Estimated by a model fitted to DFT

{"compound": "P4/mbm V3B2(100) on Fd-3m ZnCr2O4(100)", "method": "ML-r2SCAN+rVV10", "remark": "this method failed a lab check: work of separation", "work of separation [J/m²]": 4.38}
{"compound": "hexagonal TaSi2(0001)/bcc Mo(110) interface", "method": "ML-r2SCAN+rVV10", "work of separation [J/m²]": 4.95}
{"compound": "CsCl-type HoHg(110)/rhombohedral Ag3AsSe3(11-20) interface", "method": "ML-r2SCAN+rVV10", "remark": "this method failed a lab check: work of separation", "work of separation [J/m²]": 2}
{"compound": "hexagonal BaAgP(0001)/monoclinic MgGeO3(110) interface", "method": "ML-r2SCAN+rVV10", "work of separation [J/m²]": 0.61}
{"compound": "B2 ErMg(110)/CsCl-type ThTe(110) interface", "method": "ML-r2SCAN+rVV10", "work of separation [J/m²]": 1.98}
{"compound": "tetragonal TaO2(100)/tetragonal HfH2(112) interface", "method": "ML-r2SCAN+rVV10", "work of separation [J/m²]": 1.92}
{"compound": "Pnma ThSe2(001) on R-3m NaLuS2(0001)", "method": "ML-r2SCAN+rVV10", "work of separation [J/m²]": 0.27}
{"compound": "orthorhombic PdF4(100)/tetragonal Ca3BN3(110) interface", "method": "ML-r2SCAN+rVV10", "work of separation [J/m²]": 4.92}
{"compound": "cubic LaH2(111)/cubic Na2Se(111) interface", "method": "ML-r2SCAN+rVV10", "remark": "this method failed a lab check: work of separation", "work of separation [J/m²]": 0.37}
{"compound": "trigonal Co2AlSi2(0001)/rock-salt LiF(100) interface", "method": "ML-r2SCAN+rVV10", "remark": "this method failed a lab check: work of separation", "work of separation [J/m²]": 0.31}
{"compound": "hexagonal TaB2(10-11)/orthorhombic RuB2(001) interface", "method": "ML-r2SCAN+rVV10", "work of separation [J/m²]": 3.23}
{"compound": "cubic NbO(100)/orthorhombic LaAsTe(101) interface", "method": "ML-r2SCAN+rVV10", "remark": "this method failed a lab check: work of separation", "work of separation [J/m²]": 1.63}
{"compound": "Cmcm Y3Ge4(001) on Pnma Co2Si(101)", "method": "ML-r2SCAN+rVV10", "work of separation [J/m²]": 3.21}
{"compound": "cubic Ge(100)/B1 NaI(100) interface", "method": "ML-r2SCAN+rVV10", "work of separation [J/m²]": 0.34}
{"compound": "hexagonal NbSi2(0001)/perovskite Ti3AlN(100) interface", "method": "ML-r2SCAN+rVV10", "work of separation [J/m²]": 3.58}
{"compound": "P213 FeSi(100) on Fm-3m RbBr(100)", "method": "ML-r2SCAN+rVV10", "work of separation [J/m²]": 0.42}